Surrogate-model predictions

ML-predicted r2SCAN+rVV10 run on Fm3̄m NdSe (100)/F4̄3m TaRuSb (110) junction (remark: this method failed a lab check: work of separation) finished: work of separation (WoS) = 1.9 J/m^2
ML-predicted r2SCAN+rVV10 run on Fm-3m Cu(111) on P4/mmm TiAl(001) finished: work of separation (WoS) = 4.1 J/m^2
ML-predicted r2SCAN+rVV10 run on Fm3̄m Cu (100)/P2₁3 PtAl (111) junction finished: work of separation (WoS) = 3.2 J/m^2
ML-predicted r2SCAN+rVV10 run on I4/mcm Mo₂B (211)/Pm3̄m BaSnO₃ (100) junction (remark: this method failed a lab check: work of separation) finished: work of separation (WoS) = 2.5 J/m^2